* Mg2TeSe in I-42d, N on Se's site, in the growth that favours it most: ML-r2SCAN+rVV10 with HSE06 band edges (remark: further charges may be stable) E_form (E_F at midgap) 1.13 eV
* BaCa2Si3O9 in P-1, Mg on Ca's site, in the growth that favours it most: ML-r2SCAN with HSE06 band edges (remark: further charges may be stable) E_form (E_F at midgap) 0.52 eV
* Ca2Sn in Pnma, interstitial Sn, in the growth that favours it most: ML-r2SCAN with HSE06 band edges (remark: further charges may be stable) E_form (E_F at midgap) 2.14 eV
* Ca3ZrSi2O9 in P21/c, Se on O's site, in the growth that favours it most: ML-r2SCAN with HSE06 band edges (remark: further charges may be stable) E_form (E_F at midgap) 1.63 eV
* bismuth orthosilicate (Bi4Si3O12) in I-43d, No. 220, manganese interstitial defect: an ML model of the study of a defect (r2SCAN, against HSE06's band edges, with one trapped carrier's self-interaction removed) (remark: further charges may be stable) defect formation energy at mid-gap under the most favorable growth conditions 1.95 eV
* potassium metatitanate (K2TiO3) in Cmcm, No. 63, vanadium atom occupying a titanium lattice site, Δμ at the growth limit of lowest defect ΔH_f: ML-r2SCAN with HSE06 band edges (remark: further charges may be stable) E_form (E_F at midgap) -0.26 eV
* gallium indium phosphide (Ga3InP4) in I-42m, No. 121, praseodymium atom occupying an indium lattice site, Δμ at the growth limit of lowest defect ΔH_f: ML-r2SCAN with HSE06 band edges (remark: further charges may be stable) E_form (E_F at midgap) 2.40 eV
* antimony(V) oxide (Sb2O5) in Cc, No. 9, tin atom occupying an antimony lattice site, Δμ at the growth limit of lowest defect ΔH_f: ML-r2SCAN with HSE06 band edges (remark: further charges may be stable) E_form (E_F at midgap) 1.87 eV
* Bi3AsO7 in P21, As on Bi's site, in the growth that favours it most: ML-r2SCAN with HSE06 band edges (remark: further charges may be stable) E_form (E_F at midgap) 0.80 eV
* In2O3 in Ia-3, Mg on In's site, in the growth that favours it most: ML-r2SCAN with HSE06 band edges (remark: further charges may be stable) E_form (E_F at midgap) 1.63 eV
* barium germanide (Ba2Ge) in Pnma, No. 62, cobalt atom occupying a barium lattice site, Δμ at the growth limit of lowest defect ΔH_f: ML-r2SCAN with HSE06 band edges (remark: further charges may be stable) E_form (E_F at midgap) 2.15 eV
* barium scandium selenide (Ba2Sc2Se5) in Cmcm, No. 63, nitrogen atom occupying a selenium lattice site, Δμ at the growth limit of lowest defect ΔH_f: ML-r2SCAN with HSE06 band edges (remark: further charges may be stable) E_form (E_F at midgap) 1.79 eV